Formula & Functional & Remark & Result \\
\hline
SrSnO$_3$–LaAl$_x$Sc$_{1-x}$O$_3$ (x = 0.75) heterointerface on a (001) NaTa$_{0.25}$Nb$_{0.75}$O$_3$ substrate & an ML model of a dielectric-dependent hybrid + SOC & this method failed a lab check & valence band offset E$_v$(SrSnO$_3$) − E$_v$(LaAl$_{0.75}$Sc$_{0.25}$O$_3$) -0.74 eV \\
NaSbO$_3$–YScO$_3$ heterointerface on a (001) PbSnO$_3$ substrate & an ML model of a dielectric-dependent hybrid + SOC & this method failed a lab check & valence band offset E$_v$(NaSbO$_3$) − E$_v$(YScO$_3$) -0.48 eV \\
LaScO$_3$–Ba$_x$Sr$_{1-x}$HfO$_3$ (x = 0.5) heterointerface on a (001) LaScO$_3$ substrate & an ML model of a dielectric-dependent hybrid + SOC & this method failed a lab check & valence band offset E$_v$(LaScO$_3$) − E$_v$(Ba$_{0.5}$Sr$_{0.5}$HfO$_3$) 0.50 eV \\
β-Al1.5Ga0.5O3/β-Al0.75In0.5Ga0.75O3 on β-Al0.25Ga1.75O3(001) & an ML model of a dielectric-dependent hybrid + SOC & this method failed a lab check & valence band offset E$_v$(β-Al$_{1.5}$Ga$_{0.5}$O$_3$) − E$_v$(β-Al$_{0.75}$In$_{0.5}$Ga$_{0.75}$O$_3$) -0.45 eV \\
β-(Al$_x$Ga$_{1-x}$)$_2$O$_3$ (x = 0.375)–β-(Al$_x$Ga$_{1-x}$)$_2$O$_3$ (x = 0.75) heterointerface on a (010) β-Al$_{1.25}$In$_{0.25}$Ga$_{0.5}$O$_3$ substrate & an ML model of a dielectric-dependent hybrid + SOC & this method failed a lab check & valence band offset E$_v$(β-Al$_{0.75}$Ga$_{1.25}$O$_3$) − E$_v$(β-Al$_{1.5}$Ga$_{0.5}$O$_3$) 0.16 eV \\
β-(Al$_x$Ga$_{1-x}$)$_2$O$_3$ (x = 0.625)–β-Ga$_2$O$_3$ heterointerface on a ($\bar{2}$01) β-Al$_{0.25}$Ga$_{1.75}$O$_3$ substrate & an ML model of a dielectric-dependent hybrid + SOC & this method failed a lab check & valence band offset E$_v$(β-Al$_{1.25}$Ga$_{0.75}$O$_3$) − E$_v$(β-Ga$_2$O$_3$) -0.27 eV \\
K$_{0.5}$Na$_{0.5}$Ta$_{0.25}$Nb$_{0.75}$O$_3$–BaGeO$_3$ heterointerface on a (001) K$_{0.5}$Na$_{0.5}$Ta$_{0.25}$Nb$_{0.75}$O$_3$ substrate & an ML model of a dielectric-dependent hybrid + SOC & this method failed a lab check & valence band offset E$_v$(K$_{0.5}$Na$_{0.5}$Ta$_{0.25}$Nb$_{0.75}$O$_3$) − E$_v$(BaGeO$_3$) -0.26 eV \\
β-AlGaO$_3$–β-Al$_{0.5}$Lu$_{0.25}$Ga$_{1.25}$O$_3$ heterointerface on a (001) β-Al$_{0.25}$Ga$_{1.75}$O$_3$ substrate & an ML model of a dielectric-dependent hybrid + SOC & this method failed a lab check & valence band offset E$_v$(β-AlGaO$_3$) − E$_v$(β-Al$_{0.5}$Lu$_{0.25}$Ga$_{1.25}$O$_3$) -0.20 eV \\
β-Al0.75Ga1.25O3/β-Al1.5In0.25Ga0.25O3 on β-AlGaO3(−201) & an ML model of a dielectric-dependent hybrid + SOC & this method failed a lab check & valence band offset E$_v$(β-Al$_{0.75}$Ga$_{1.25}$O$_3$) − E$_v$(β-Al$_{1.5}$In$_{0.25}$Ga$_{0.25}$O$_3$) -0.01 eV \\
BaSn$_x$Ti$_{1-x}$O$_3$ (x = 0.25)–K$_x$Na$_{1-x}$SbO$_3$ (x = 0.5) heterointerface on a (001) K$_{0.5}$Na$_{0.5}$TaO$_3$ substrate & an ML model of a dielectric-dependent hybrid + SOC & this method failed a lab check & valence band offset E$_v$(BaSn$_{0.25}$Ti$_{0.75}$O$_3$) − E$_v$(K$_{0.5}$Na$_{0.5}$SbO$_3$) 0.51 eV \\
β-AlGaO$_3$–β-(In$_x$Ga$_{1-x}$)$_2$O$_3$ (x = 0.125) heterointerface on a ($\bar{2}$01) β-Al$_{0.25}$Ga$_{1.75}$O$_3$ substrate & an ML model of a dielectric-dependent hybrid + SOC & this method failed a lab check & valence band offset E$_v$(β-AlGaO$_3$) − E$_v$(β-In$_{0.25}$Ga$_{1.75}$O$_3$) -0.33 eV \\
PbZr$_x$Ti$_{1-x}$O$_3$ (x = 0.25)–Ba$_x$Pb$_{1-x}$SnO$_3$ (x = 0.5) heterointerface on a (001) SrTiO$_3$ substrate & an ML model of a dielectric-dependent hybrid + SOC & this method failed a lab check & valence band offset E$_v$(PbZr$_{0.25}$Ti$_{0.75}$O$_3$) − E$_v$(Ba$_{0.5}$Pb$_{0.5}$SnO$_3$) 0.89 eV \\